Surrogate-model predictions

formula & functional & remark & W$_{sep}$ [J/m²] \\
\hline
Ag(111) on N-ended TaN(11−21) (ε-TaN structure) & ML-estimated r2SCAN+rVV10 & this method has passed no lab check, and failed one on pairs that react & 1.64 \\
calcium(111) on top of Ru-terminated ruthenium monosilicide (111) & ML-estimated r2SCAN+rVV10 & this method has passed no lab check, and failed one on pairs that react & 2.7 \\
trichromium silicide (111) [Pm$\bar{3}$n]/TbHg(111) [Pm$\bar{3}$m] & ML-estimated r2SCAN+rVV10 & - & 3.43 \\
P21/c Co2Al9(001) on P4/nmm BaHCl(001) & ML-estimated r2SCAN+rVV10 & this method failed a lab check: work of separation & 0.48 \\
hafnium carbide (100) [Fm$\bar{3}$m]/ThNi$_{2}$(10$\bar{1}$0) [P6/mmm] & ML-estimated r2SCAN+rVV10 & - & 3.14 \\
titanium carbide (100) [Fm$\bar{3}$m]/vanadium(100) [Im$\bar{3}$m] & ML-estimated r2SCAN+rVV10 & - & 4.86 \\
Pb(111) on B-ended AlB2(0001) (aluminium diboride structure) & ML-estimated r2SCAN+rVV10 & this method has passed no lab check, and failed one on pairs that react & 1.33 \\
Pd$_{3}$B(010) [Pnma]/silver(111) [Fm$\bar{3}$m] & ML-estimated r2SCAN+rVV10 & - & 2.38 \\
P4/nmm ZrSiSe(001) on Fd-3m C(110) & ML-estimated r2SCAN+rVV10 & this method failed a lab check: work of separation & 1.23 \\
P63/mmc Lu(0001) on Pnma Ru2Si(001) & ML-estimated r2SCAN+rVV10 & - & 4.15 \\
strontium metaniobate (010) [P2$_{1}$/c]/BaB$_{2}$Se$_{6}$(001) [Cmce] & ML-estimated r2SCAN+rVV10 & - & 0.42 \\
RbO(001) [Immm]/barium hexafluorostannate (01$\bar{1}$2) [R$\bar{3}$] & ML-estimated r2SCAN+rVV10 & - & 0.44 \\
ZrCoBi(110) [F$\bar{4}$3m]/CuScS$_{2}$(11$\bar{2}$0) [P3m1] & ML-estimated r2SCAN+rVV10 & - & 1.37 \\
palladium diarsenide (100) [Pa$\bar{3}$]/Pd$_{3}$Sn(100) [Pm$\bar{3}$m] & ML-estimated r2SCAN+rVV10 & - & 2.68 \\
rhodium silicide (110) [P2$_{1}$3]/yttrium platinum antimonide (110) [F$\bar{4}$3m] & ML-estimated r2SCAN+rVV10 & this method failed a lab check: work of separation & 2.48 \\
P4/nmm ZrS(001) on P-31m BaSb2O6(10-11) & ML-estimated r2SCAN+rVV10 & this method failed a lab check: work of separation & 1.55 \\
ruthenium(0001) [P6$_{3}$/mmc]/potassium bismuth sulfide (11$\bar{2}$0) [R$\bar{3}$m] & ML-estimated r2SCAN+rVV10 & this method failed a lab check: work of separation & 1.91 \\
lanthanum(100) [Fm$\bar{3}$m]/tantalum(110) [Im$\bar{3}$m] & ML-estimated r2SCAN+rVV10 & - & 2.73 \\
hafnium ditelluride (0001) [P$\bar{3}$m1]/PtSn(10$\bar{1}$0) [P6$_{3}$/mmc] & ML-estimated r2SCAN+rVV10 & - & 0.47 \\
Hf$_{3}$Al$_{3}$C$_{5}$(0001) [P6$_{3}$/mmc]/ruthenium aluminide (110) [Pm$\bar{3}$m] & ML-estimated r2SCAN+rVV10 & - & 3.62 \\
rubidium tetrafluoroaluminate (001) [P4/mbm]/barium hexafluorogermanate (10$\bar{1}$0) [R$\bar{3}$m] & ML-estimated r2SCAN+rVV10 & - & 0.15 \\
GST(0001) [P$\bar{3}$m1]/hafnium oxide (101) [P4$_{2}$/nmc] & ML-estimated r2SCAN+rVV10 & - & 0.35 \\
beryllium(0001) [P6$_{3}$/mmc]/gallium arsenide (110) [F$\bar{4}$3m] & ML-estimated r2SCAN+rVV10 & this method failed a lab check: work of separation & 1.27 \\
boron nitride (0001) [P6$_{3}$/mmc]/Mg$_{4}$Nb$_{2}$O$_{9}$(0001) [P$\bar{3}$c1] & ML-estimated r2SCAN+rVV10 & - & 0.48 \\
Ti$_{6}$O(0001) [P$\bar{3}$1c]/platinum(111) [Fm$\bar{3}$m] & ML-estimated r2SCAN+rVV10 & - & 6.44 \\
Pnma SrNbO3(010) on P-3m1 Ba3MgNb2O9(01-11) & ML-estimated r2SCAN+rVV10 & this method failed a lab check: work of separation & 2.96 \\
Pnma Ni2Si(100) on C2/m As2Te3(001) & ML-estimated r2SCAN+rVV10 & this method failed a lab check: work of separation & 1.87 \\
Mo$_{2}$GaC(0001) [P6$_{3}$/mmc]/boron suboxide (01$\bar{1}$2) [R$\bar{3}$m] & ML-estimated r2SCAN+rVV10 & this method failed a lab check: work of separation & 4.09 \\
titanium diantimonide (101) [I4/mcm]/strontium zinc oxide (101) [Pnma] & ML-estimated r2SCAN+rVV10 & this method failed a lab check: work of separation & 1.07 \\
gallium germanium telluride (0001) [R$\bar{3}$m]/gallium arsenide (111)A [F$\bar{4}$3m] & ML-estimated r2SCAN+rVV10 & - & 0.37 \\
niobium(110) [Im$\bar{3}$m]/nickel nitride (0001) [P6$_{3}$22] & ML-estimated r2SCAN+rVV10 & - & 5.68 \\
LiGa(110) [Fd$\bar{3}$m]/silicon carbide (110) [F$\bar{4}$3m] & ML-estimated r2SCAN+rVV10 & this method failed a lab check: work of separation & 1.92 \\